Properties predicted by machine learning for known or invented materials.

Compound  Symmetry  Case  Functional  Ionization energy [eV]
Ag3SbS4(001)  I-42m  -  ML-DFT (r2SCAN)  5.59
Ba2GeP2  P21/c  (101) surface  ML-DFT (r2SCAN)  2.66